Estimated by a model fitted to DFT

According to ML-predicted r²SCAN+rVV10, monoclinic Pt₆Si₅(001) with a cubic Co(100) overlayer has a work of separation of 4.45 J/m^2.
At the ML-predicted r²SCAN+rVV10 level, orthorhombic HfSi(001) with an orthorhombic Ta₅B₆(010) overlayer shows a work of separation of 3.75 J/m^2.
At the ML-predicted r²SCAN+rVV10 level, GaSe(0001) [P6̄m2] with an orthorhombic Pd₂B(101) overlayer (remark: this method failed a lab check: work of separation) shows a work of separation of 0.6 J/m^2.
At the ML-predicted r²SCAN+rVV10 level, cubic SrS(100) with a tetragonal CrO₂(110) overlayer (remark: this method failed a lab check: work of separation) shows a work of separation of 1.03 J/m^2.
According to ML-predicted r²SCAN+rVV10, cubic NbC(100) with a tetragonal NbP(001) overlayer has a work of separation of 3.14 J/m^2.
At the ML-predicted r²SCAN+rVV10 level, monoclinic PbTi₃O₇(100) with a cubic Rh(110) overlayer (remark: this method failed a lab check: work of separation) shows a work of separation of 1.37 J/m^2.
At the ML-predicted r²SCAN+rVV10 level, orthorhombic PdF₄(100) with a cubic ScPd₃(111) overlayer (remark: this method failed a lab check: work of separation) shows a work of separation of 4.17 J/m^2.
According to ML-predicted r²SCAN+rVV10, tetragonal YVO₄(100) with a hexagonal Tl(101̄1) overlayer (remark: this method failed a lab check: work of separation) has a work of separation of 0.48 J/m^2.
At the ML-predicted r²SCAN+rVV10 level, P4/mmm FePt(100) on P4/mmm FePd(001) shows a work of separation of 5.48 J/m^2.
At the ML-predicted r²SCAN+rVV10 level, TaN(112̄0) [P6̄2m] with a cubic NiAl(110) overlayer shows a work of separation of 2.26 J/m^2.
At the ML-predicted r²SCAN+rVV10 level, cubic BaSnO₃(110) with a cubic CaS(100) overlayer shows a work of separation of 0.93 J/m^2.
According to ML-predicted r²SCAN+rVV10, cubic LiCl(100) with a rhombohedral InF₃(0001) overlayer has a work of separation of 0.31 J/m^2.